Estimated by a model fitted to DFT

At the surrogate HSE06 level, Al at a Hf site next to a Cr_i interstitial in HfO2 (space group Pca21) shows a complex binding energy with E_F at the conduction band's bottom of -0.02 eV.